{"compound": "Sr/Ti-doped SiO2 glass (9 cation % Sr and 4 cation % Ti)", "method": "ML-r2SCAN", "remark": "a learned potential made the glass", "E_form [eV/atom]": -2.97}
{"compound": "amorphous Si40La32Ti28 oxide", "method": "ML-r2SCAN", "remark": "a learned potential made the glass", "E_form [eV/atom]": -3.26}
{"compound": "Mg-Al-Si-O glass (cation ratio Mg:Al:Si = 60:25:15)", "method": "ML-r2SCAN", "remark": "a learned potential made the glass", "E_form [eV/atom]": -2.94}
{"compound": "germanium-silicon-tellurium-selenium glass (35 at.% Ge, 4 at.% Si, 48 at.% Te and 13 at.% Se)", "method": "ML-r2SCAN+D3", "remark": "a learned potential made the glass", "E_form [eV/atom]": 0.01}
{"compound": "antimony-tellurium glass (33 at.% Sb and 67 at.% Te)", "method": "ML-r2SCAN+D3", "remark": "a learned potential made the glass", "E_form [eV/atom]": 0.01}
{"compound": "silicon-tellurium-sulfur glass (18 at.% Si, 66 at.% Te and 16 at.% S)", "method": "ML-r2SCAN+D3", "remark": "a learned potential made the glass", "E_form [eV/atom]": -0.07}
{"compound": "amorphous Al56La23Ta15Se6 oxide", "method": "ML-r2SCAN", "remark": "a learned potential made the glass", "E_form [eV/atom]": -3.21}
{"compound": "a-Si-La-Y-O-N (cation ratio Si:La:Y = 45:42:13, N/(N+O) = 0.28)", "method": "ML-r2SCAN", "remark": "a learned potential made the glass", "E_form [eV/atom]": -2.84}
{"compound": "amorphous Se oxynitride with 37% N", "method": "ML-r2SCAN", "remark": "a learned potential made the glass", "E_form [eV/atom]": -0.96}
{"compound": "amorphous Ta50Sb50 oxynitride with 12% N", "method": "ML-r2SCAN", "remark": "a learned potential made the glass", "E_form [eV/atom]": -2.16}
{"compound": "gallium-silicon-tellurium glass (27 at.% Ga, 7 at.% Si and 66 at.% Te)", "method": "ML-r2SCAN+D3", "remark": "a learned potential made the glass", "E_form [eV/atom]": -0.16}
{"compound": "gallium-selenium glass (6 at.% Ga and 94 at.% Se)", "method": "ML-r2SCAN+D3", "remark": "a learned potential made the glass", "E_form [eV/atom]": 0.01}